According to an ML model of a dielectric-dependent hybrid + spin-orbit coupling, the KTa₀.₇₅Sb₀.₂₅O₃/lead hafnate heterojunction, (001) orientation, at the in-plane lattice constant of KNbO₃ (remark: this method failed a lab check) has a valence band discontinuity ΔEv (positive if higher in KTa₀.₇₅Sb₀.₂₅O₃) of -1.10 eV.
According to an ML model of a dielectric-dependent hybrid + spin-orbit coupling, the YLuO₃/sodium antimonate heterojunction, (001) orientation, at the in-plane lattice constant of Ca₀.₅Pb₀.₅Zr₀.₅Ge₀.₅O₃ (remark: this method failed a lab check) has a valence band discontinuity ΔEv (positive if higher in YLuO₃) of 1.18 eV.
According to an ML model of a dielectric-dependent hybrid + spin-orbit coupling, the SrTi₀.₇₅Ge₀.₂₅O₃/sodium tantalate heterojunction, (001) orientation, at the in-plane lattice constant of LaAl₀.₂₅In₀.₇₅O₃ (remark: this method failed a lab check) has a valence band discontinuity ΔEv (positive if higher in SrTi₀.₇₅Ge₀.₂₅O₃) of 0.35 eV.
At the ML model of a dielectric-dependent hybrid + spin-orbit coupling level, the LaAl₀.₂₅Sc₀.₇₅O₃/potassium metaantimonate heterojunction, (001) orientation, at the in-plane lattice constant of La₀.₅Y₀.₅Ga₀.₂₅Sc₀.₇₅O₃ (remark: this method failed a lab check) shows a valence band discontinuity ΔEv (positive if higher in LaAl₀.₂₅Sc₀.₇₅O₃) of 0.38 eV.